To the reader: each result here is what a machine-learned model estimates the named functional would give, not a calculation or measurement. Some random noise has been added.

As for a Ti(Sc)-Li(i) pair in C-type Sc2O3, the association energy (isolated defects minus complex) for neutral pair from neutral constituents with surrogate hybrid DFT (HSE06) comes out at 0.64 eV.
Within the surrogate hybrid DFT (HSE06) approximation, the defect-pair binding energy (all species neutral, positive for attraction) for the 1NN complex of an adsorbed Au atom with the Re-on-Te substitution in ML MoTe2 takes the value 2.13 eV.
Surrogate hybrid DFT (HSE06) pair binding energy for neutral defects (positive = bound) for a complex of a substitutional H impurity at the N site and a substitutional Au impurity at the B site in c-BN: 6.4 eV.
Modelling Ga on Sc's site next to Ti on Sc's site in cubic Sc2O3 (Ia-3) with surrogate hybrid DFT (HSE06), one finds that the binding energy of the complex (isolated defects minus complex) for neutral defects is 0.2 eV.
In surrogate hybrid DFT (HSE06), the binding energy (positive if they attract) (between neutral defects) associated with the Zn_i-V_Sc associate in cubic Sc2O3 (Ia-3) is 8.8 eV.
At the surrogate hybrid DFT (HSE06) level, the E_b (neutral defects, isolated defects minus complex) for a vacancy of Sc next to vanadium on Sc's site in cubic Sc2O3 (Ia-3) is 6.0 eV.
Density functional theory with surrogate hybrid DFT (HSE06) puts the binding energy (positive if they attract) (between neutral defects) for the Ti_Sc-Ruᵢ associate in C-type Sc₂O₃ at about 0.6 eV.
For reference, the surrogate hybrid DFT (HSE06) association energy (neutral pair from neutral constituents, positive means attraction) for interstitial Cr next to interstitial O in Cu2O (Pn-3m) is 2.9 eV.
For a system consisting of a Feᵢ-As_O pair in ferroelectric orthorhombic hafnia, the surrogate hybrid DFT (HSE06) association energy (neutral defects, positive = bound) is 3.6 eV.
At the surrogate hybrid DFT (HSE06) level, the pairing energy for neutral defects (energy released on pairing) for silver at the indium position complexed with hydrogen at the oxygen position in bixbyite indium oxide (Ia-3) is 1.3 eV.
The binding energy (positive = bound) for neutral defects obtained with surrogate hybrid DFT (HSE06) for an Au substitutional on Hf neighboring a Nb substitutional on Hf in o-hafnium oxide (Pca2_1) is 3.82 eV.
For a system consisting of a complex of a Pd-on-Sc substitution and a Sb-on-Sc substitution in cubic Sc2O3, the surrogate hybrid DFT (HSE06) pair binding energy (isolated defects minus complex) for neutral defects is about 2.1 eV.
